Within ML-PBEsol+U, PrHf<sub>2</sub>GeNO<sub>8</sub> (space group P-6m2) (remark: without LO-TO splitting) is found to have a highest zone-center phonon of 1085 cm-1. Ti<sub>2</sub>AlV<sub>3</sub>ZnPo<sub>9</sub>O<sub>5</sub> (space group Cc) was studied in ML-r2SCAN meta-GGA (remark: without LO-TO splitting), where its highest zone-center phonon equals 726 cm-1. Within ML-r2SCAN+rVV10, Sb<sub>2</sub>S<sub>3</sub> (diantimony trisulfide) (space group C2/m) (remark: without LO-TO splitting) is found to have a highest zone-center phonon of 335 cm-1. Within ML-r2SCAN+rVV10, Mg<sub>3</sub>WO<sub>6</sub> (space group R-3) (remark: without LO-TO splitting) is found to have a highest zone-center phonon of 867 cm-1. RaLa<sub>4</sub>Ti<sub>4</sub>O<sub>15</sub> (space group P-3c1) was studied in ML-r2SCAN meta-GGA (remark: without LO-TO splitting), where its highest zone-center phonon equals 777 cm-1. Within ML-r2SCAN+rVV10, YCuSnTeSe<sub>2</sub> (space group Cmcm) (remark: without LO-TO splitting) is found to have a highest zone-center phonon of 197 cm-1. Within ML-r2SCAN+rVV10, HfSnSe<sub>2</sub>S (space group P312) (remark: without LO-TO splitting) is found to have a highest zone-center phonon of 274 cm-1. BMnAlO<sub>5</sub> (space group Pbam) was studied in ML-r2SCAN+U (remark: without LO-TO splitting), where its highest zone-center phonon equals 1145 cm-1. Within ML-r2SCAN+rVV10, CuCrO<sub>2</sub> (copper(I) chromite) (space group P6<sub>3</sub>mc) (remark: without LO-TO splitting) is found to have a highest zone-center phonon of 732 cm-1. Within ML-HSEsol, RbNb<sub>2</sub>PS<sub>10</sub> (space group Pc) (remark: without LO-TO splitting) is found to have a highest zone-center phonon of 629 cm-1. MoO3 (space group P21/c) was studied in ML-r2SCAN meta-GGA (remark: without LO-TO splitting), where its highest zone-center phonon equals 1042 cm-1. Within ML-r2SCAN+rVV10, MgC<sub>4</sub>N<sub>2</sub>H<sub>4</sub>Br<sub>2</sub> (space group C2/m) (remark: without LO-TO splitting) is found to have a highest zone-center phonon of 3371 cm-1. Within ML-r2SCANh, Al2SiO5 (space group Pnma) (remark: without LO-TO splitting) is found to have a highest zone-center phonon of 1170 cm-1. RbHoS<sub>2</sub> (space group R-3m) was studied in ML-r2SCAN+rVV10 (remark: without LO-TO splitting), where its highest zone-center phonon equals 280 cm-1. Within ML-r2SCAN meta-GGA, B<sub>2</sub>CO<sub>5</sub> (space group Cmc2<sub>1</sub>) (remark: without LO-TO splitting) is found to have a highest zone-center phonon of 1492 cm-1. Within ML-r2SCAN+rVV10, Ba2AcGaTeS6 (space group R3) (remark: without LO-TO splitting) is found to have a highest zone-center phonon of 380 cm-1.